# Values estimated by a neural network for materials that may not exist (not first-principles results)

We ran ML-r2SCAN on TiMnAuP (space group Amm2) and found that its K_0 is 122 GPa.